# Output of a DFT surrogate (not first-principles results)

Cu (001)/VN (001) stack / ML-r²SCAN+rVV10 (remark: this method failed a lab check) / ideal work of separation 1.88 J m⁻²